These calculated values have been blurred a little, so none is exact

| formula | space group | case | method | remark | result |
|---|---|---|---|---|---|
| sapphire (Al2O3) | - | Ge–vacancy defect pair (GeAl–VAl) | approximate HSE | Ge_Al–v_Al can rearrange into a lower defect; v_Al can rearrange into a lower defect | binding energy for Ge_Al^{+1} + V_Al^{0} → (Ge_Al-V_Al)^{+1} (isolated defects minus complex) 1.04 eV |
| β-Ga2O3 | - | Cl–Zn defect pair (ClO–ZnGa) | approximate HSE | - | binding energy for Cl_O^{+1} + Zn_Ga^{+1} → (Cl_O-Zn_Ga)^{+2} (isolated defects minus complex) 0.45 eV |
| GaSb | - | Te–vacancy defect pair (TeSb–VGa) | approximate HSE | - | binding energy for Fermi level in the middle of the gap (isolated defects minus complex) 0.94 eV |
| 3C-SiC | F-43m | interstitial Zn diffusion, q = +2 | approximate r²SCAN | - | three-dimensional migration energy 2 eV |
| bixbyite In2O3 | Ia-3 | interstitial Cu diffusion, q = +2, unpaired electrons: 1 | approximate r²SCAN | - | three-dimensional migration energy 0.37 eV |
| monoclinic ZrO2 | - | Cl–Ta defect pair (ClO–TaZr) | approximate HSE | - | (+1/0) thermodynamic transition level above the valence band edge 5.12 eV |
| monoclinic HfO2 | P21/c | Lu on Hf's site next to Nb on Hf's site | approximate HSE | - | binding energy for Lu_Hf^{0} + Nb_Hf^{+1} → (Lu_Hf-Nb_Hf)^{+1} (isolated defects minus complex) 0.75 eV |
| Si | - | substitutional Pt dopant (PtSi) | approximate HSE | - | (+2/+1) thermodynamic transition level below the conduction band edge 1.15 eV |